Approximate values: calculated results with some random noise added.

At the approximate r2SCAN level, the migration energy (E_m) parallel to [1 0 0] for interstitial F diffusion in HfSiO4 (I4_1/amd, no. 141, zircon-type, charge state +1) is 1.60 eV.
The migration barrier for 3D diffusion that approximate HSE06 assigns to Ge migration by the interstitial mechanism in GaP (F-43m, zinc-blende, charge 0) is 1.16 eV.
The approximate r2SCAN number for the migration barrier for 3D diffusion of Ni migration by the vacancy mechanism in Rh (Fm-3m, fcc, on Rh's site, paired with a vacancy of Rh) is 1.61 eV.
As for interstitial W diffusion in CdTe (F-43m, no. 216, zinc-blende, charge state +1, unpaired electrons: 3) (remark: The search reached its limit of time before it had tried every likely hop, so a lower path is likelier than usual; If the spin changes on the way, to 5 unpaired electrons, the barrier in r2SCAN could be as low as 0.75 eV), the migration barrier for 3D diffusion with approximate r2SCAN comes out at 1.22 eV.
